Output of a DFT surrogate for possibly hypothetical materials:

[ML-r2SCAN] Ag5ScS4 (silver scandium sulfide) (Pcca): estimated band gap = 1.03 eV
[ML-r²SCAN+U] Cu16In7ZrO32 (copper indium zirconium oxide) (C2): estimated band gap = 0.27 eV
[ML-PBEsol] CrTi2Si2TaN8 (P2221): estimated band gap = 0.00 eV
[ML-r2SCAN] TbNb6Ga9N3 (terbium niobium gallium nitride) (Cmmm) (remark: 4f levels left out): estimated band gap = 0.00 eV
[ML-r²SCAN+rVV10] Gd-In compound GdIn3 (P63/mmc): estimated band gap = 0.00 eV
[ML-r²SCAN+rVV10] K2RuBr5F (I4mm): estimated band gap = 0.51 eV
[ML-r²SCAN+U+rVV10] Y24Cu7CrO48 (yttrium copper chromium oxide) (P-1): estimated band gap = 0.64 eV
[ML-r2SCAN] LuAg(CO3)2 (C2/c): estimated band gap = 3.62 eV
[ML-r2SCAN] Ba3PtMnSe3O3 (Cc): estimated band gap = 0.67 eV
[ML-r²SCAN+U] CaVP4O12 (C2/c): estimated band gap = 2.97 eV
[ML-r2SCAN] Y4Lu2Hf3Zr3Cu (P1): estimated band gap = 0.00 eV
[ML-r2SCAN] Mn4RuSn10Ga5 (R-3m): estimated band gap = 0.00 eV